crystal  space group  case  method  remark  result
AlFGeSr  P4/nmm, No. 129  -  ML-r²SCAN  -  ρ × λ (best axis) 133 ×10⁻¹⁶ Ω m²
LaZn2N2  P-3m1  -  ML-r²SCAN  -  ρ × λ (best axis) 13.3 ×10⁻¹⁶ Ω m²
CdCoO6Sr2  I4/m, No. 87  -  ML-r²SCAN  -  lowest Drude plasma frequency 1.52 eV
PrCuIn  P-62m  -  ML-r²SCAN  -  lowest Drude plasma frequency 2.36 eV
Ag2AlBO4  I-4, No. 82  -  ML-r²SCAN  -  max. longitudinal piezo coefficient d 4.1 pC/N
Ag4In9Y11  Cmmm, No. 65  neutral vacancy on the Ag sublattice (VAg), Ag-rich  ML-r²SCAN  -  change in total magnetic moment 0.00 Bohr magnetons
ordered Sn0.25Ge0.75O  Pm, No. 6  at 300 K  ML-r2SCAN+rVV10  -  thermal diffusivity due to phonons 2.94 mm²/s
amorphous In67B20Ga13 oxide  -  -  ML-r2SCAN with HSE06's shift  a learned potential made the glass; this method failed a lab check  refractive index (633 nm) 1.987
La6V2Si3Sn4O20  Cc  at 300 K  ML-r²SCAN  -  CV per unit volume 2.17 MJ/(m³ K)
AlSb/Al0.625Ga0.375Sb on InP(001)  -  -  ML-HSE06+SOC  -  estimated bandgap of AlSb 1.10 eV
SrYSn6  P4/mmm  -  ML-r²SCAN  -  optical reflectivity R at 650 nm 79.0 %
F2I4Sr3  Fd-3, No. 203  at 300 K  ML-r2SCAN+rVV10  -  percentage of κ_lat carried by phonon coherences 19.7
LaO10ReV2  I4/m, No. 87  -  ML-r2SCAN+rVV10  -  11 component of the elastic stiffness tensor in Voigt notation 70 GPa
Au2Hf3Zn  P4mm, No. 99  -  ML-r²SCAN  -  volume-normalised absorption cross-section of a small spherical particle in water over 400–700 nm 12.1 μm²/μm³
Al5Ni3  I4/mmm, No. 139  -  ML-r²SCAN  -  ħω_p (intraband, unscreened) 5.32 eV
LiMo4Na3Se8W2  P-1, No. 2  -  ML-r2SCAN+rVV10  -  ratio of bulk to shear moduli (K/G) 1.75